# Values estimated by a neural network for possibly hypothetical materials (not first-principles results)

MgMnAu4Al2 (space group P1) by ML-r2SCAN → Debye temperature TD 223 K